Estimates for ideal, clean interfaces

{"compound": "La-terminated X1 oxyorthosilicate-structured La₂SiO₅(010)–Pt₃Sn(111) interface", "method": "ML-r2SCAN+rVV10", "remark": "this method failed a lab check: a work of adhesion's change between two substrates", "work of separation [J/m²]": 0.98}
{"compound": "FeAl₆(100)/AgInS₂(101)", "method": "ML-r2SCAN+rVV10", "remark": "this method failed a lab check: work of separation", "work of separation [J/m²]": 1.41}
{"compound": "P21/m Ir4Si5(001) on P-6m2 NbN(10-11)", "method": "ML-r2SCAN+rVV10", "work of separation [J/m²]": 3.49}
{"compound": "MgPd(100)/Pd₃Te₂(010)", "method": "ML-r2SCAN+rVV10", "work of separation [J/m²]": 2.34}